At the ML-r²SCAN level, monoclinic Li2ThTe3 [C2/m, monoclinic] shows a r2SCAN gap without SOC of 1.7 eV.

At the ML-r²SCAN level, antifluorite Na2O shows a r2SCAN gap without SOC of 2.6 eV.

According to ML-r²SCAN, KTl2Rh3F12 [C2] has a r2SCAN gap without SOC of 1.3 eV.

At the ML-r²SCAN level, orthorhombic Rb2Ba9ThIn3P11 [Fmm2, orthorhombic] shows a r2SCAN gap without SOC of 1.1 eV.